Formula; Theory; Unrelaxed separation energy per unit area [J m-2]
monolayer GaSe on PtTe2; ML-r2SCAN+rVV10; 0.24